Rough figures, taken from calculations and perturbed at random.

For the interface of LaLu₀.₅Al₀.₅O₃ with PbSnO₃ on PbSnO₃(001) (remark: this method failed a lab check: barrier for electrons), the approximate dielectric-dependent hybrid with spin–orbit coupling electron barrier from the first layer into the second is -2.66 eV.
Using approximate DFT (r2SCAN), we find that the migration barrier (along [0 0 1]) for interstitial gallium (Gaᵢ) diffusion in hafnium silicate (HfSiO₄) (I4₁/amd, zircon-type, q = +1) is about 0.9 eV.
Modelling the aluminum–vacancy pair moving on the titanium sublattice in titanium dioxide (TiO₂) (I4₁/amd, anatase, q = -5) (remark: The guest and the vacancy have formal charges of one sign, so they may repel, and be kept together only by the definition) with approximate DFT (r2SCAN), one finds that the upper bound on the migration barrier (in all three dimensions) is about 2.72 eV.
The approximate hybrid DFT (HSE06) number for the transition level below conduction band (+1/0) of a single vacancy adjacent to hydrogen at an interstitial site in silicon (Si) is about 1.3 eV.
In the case of Al on Zr's site in HfZrO4 (Pc, an ordered alloy), the transition level below conduction band (0/-1) from approximate hybrid DFT (HSE06) is 4.90 eV.
